{"formula": "two-layer LiSbO2 slab", "xc": "ML-r2SCAN+rVV10", "remark": "this method failed a lab check", "work of separation [J/m²]": 0.28}
{"formula": "NaLi3TiTeSe3", "sg": "Pnma", "case": "(210) surface, from the bulk band edges", "xc": "ML-HSE06", "ionization energy [eV]": 5.9}
{"formula": "MnGa4Sn6", "sg": "I-42m, tetragonal", "case": "(1 1 0) facet", "xc": "ML-r2SCAN", "work function [eV]": 4.3}
{"formula": "crystalline Ni3Ru in contact with HfSiO4", "xc": "ML-r2SCAN", "remark": "a learned potential made the glass", "unrelaxed work of separation [J/m²]": 1.0}
{"formula": "a-SiSrYOx (Si:Sr:Y = 54:37:9)", "xc": "ML-r2SCAN", "remark": "a learned potential made the glass", "static dielectric constant": 9}
{"formula": "C7H4AgBrO3", "sg": "P2_1/c, monoclinic", "xc": "ML-r2SCAN+rVV10", "formation energy [eV/atom]": -0.3}
{"formula": "Mg5TiCu2O9", "sg": "P2_1, monoclinic", "case": "(1 0 0) facet", "xc": "ML-r2SCAN", "surface energy [J/m2]": 1.0}
{"formula": "Ca3Pd2Si4", "sg": "C2/m, monoclinic", "xc": "ML-r2SCAN", "plasma frequency [eV]": 3.7}
{"formula": "Ba2SrSb2", "sg": "Im-3, cubic", "xc": "ML-r2SCAN+rVV10", "hole mass [m_e]": 0.9}
{"formula": "Nb5CrMn4", "sg": "P4/mmm", "case": "(211) surface", "xc": "ML-LDA", "surface energy [J/m2]": 3.3}
{"formula": "film of hexagonal Cd(10-11) on tetragonal MgAs4(101)", "xc": "ML-r2SCAN+rVV10 with HSE06 band edges", "remark": "this method failed a lab check", "electron barrier [eV]": 0.7}
{"formula": "TiAl(101)/Nb2O5(111) stack", "xc": "ML-r2SCAN+rVV10", "remark": "this method failed a lab check", "work of separation [J/m²]": 2.2}
{"formula": "In0.25Ga0.75As0.75Sb0.25/AlAs0.6875Sb0.3125 on InP(001)", "xc": "ML-HSE06+SOC", "remark": "this method failed a lab check", "electron barrier from the first layer into the second [eV]": 0.6}
{"formula": "monoclinic La2Si2O7(011)/cubic SrTiO3(100) heterointerface", "xc": "ML-r2SCAN+rVV10 with HSE06 band edges", "valence offset (film less substrate) [eV]": -0.4}
{"formula": "VMoPt8W", "sg": "F-43m, cubic", "xc": "ML-r2SCAN", "plasma frequency [eV]": 3.3}
{"formula": "Ni3Mn2NbO8", "sg": "C2/m, monoclinic", "xc": "ML-HSE06", "estimated band gap [eV]": 1.5}
{"formula": "hexagonal Pd2Si(10-10)/cubic Ir2P(111) stack, lattice match 2", "xc": "ML-r2SCAN+rVV10", "remark": "this method failed a lab check", "work of separation [J/m²]": 3.3}
{"formula": "LaAl7Se8O21F8", "sg": "Pm", "xc": "ML-r2SCAN", "mean electron effective mass [m_e]": 6}
{"formula": "CuRhSi", "sg": "Pnma, orthorhombic", "xc": "ML-r2SCAN", "formation energy [eV/atom]": -0.5}
{"formula": "Rh2BeAl", "sg": "C2/m", "xc": "ML-r2SCAN", "plasma frequency [eV]": 6.1}
{"formula": "a-As–Sb–Se (26 at.% As, 5 at.% Sb and 69 at.% Se)", "xc": "an ML model of a learned potential", "density [g/cm³]": 4.4}
{"formula": "Ba4Cu5Ag", "sg": "P-3m1", "xc": "ML-r2SCAN", "plasma frequency [eV]": 3.1}
{"formula": "orthorhombic SnS(100)/hexagonal K3Bi(0001) heterointerface", "xc": "ML-r2SCAN+rVV10 with HSE06 band edges", "valence offset (film less substrate) [eV]": -0.9}
{"formula": "Zr11GaSb12N24", "sg": "Pm, monoclinic", "case": "(1 0 -1) facet", "xc": "ML-r2SCAN", "surface energy [J/m2]": 0.7}
{"formula": "Li2K6H4O8S2·2H2O", "sg": "P-1", "xc": "ML-r2SCAN+rVV10", "shear modulus [GPa]": 13}
{"formula": "BaCdSe4", "sg": "P21/c", "xc": "ML-r2SCAN+rVV10", "shear modulus [GPa]": 17}
{"formula": "Sr12Cu5In", "sg": "Immm, orthorhombic", "case": "(0 1 5) facet", "xc": "ML-r2SCAN", "work function [eV]": 2.7}
{"formula": "Y3Al5CO14", "sg": "P321", "xc": "ML-r2SCAN", "mean electron effective mass [m_e]": 1.1}
{"formula": "interface of AlP0.75Sb0.25 with AlAs0.875Sb0.125 grown on InP(001)", "xc": "ML-HSE06+SOC", "remark": "this method failed a lab check", "electron barrier from the first layer into the second [eV]": 0.3}
{"formula": "YZr3N4", "sg": "Pm-3m, cubic", "case": "(1 0 0) facet", "xc": "ML-r2SCAN", "surface energy [J/m2]": 1.4}
{"formula": "Ta2Be4Ni3", "sg": "I4cm, tetragonal", "xc": "ML-r2SCAN, quasi-harmonic to first order", "mean linear thermal expansion at 300 K by r2SCAN [10⁻⁶/K]": 8}
{"formula": "crystalline Nb3Ru in contact with Al2O3, with 7 O/nm² at the interface", "xc": "ML-r2SCAN", "remark": "a learned potential made the glass", "unrelaxed work of separation [J/m²]": 2.1}